Q: What does ML-r²SCAN + SOC give for Cs₃Li₂PuCl₉ (P3̄m1)?
A: The spin-splitting strength α in the conduction band is 0.0000 eV Å.

Task: estimate the ML-DFT (r2SCAN) result for MnLa₂B (Cmcm).
Answer: theoretical density 5.82 g/cm3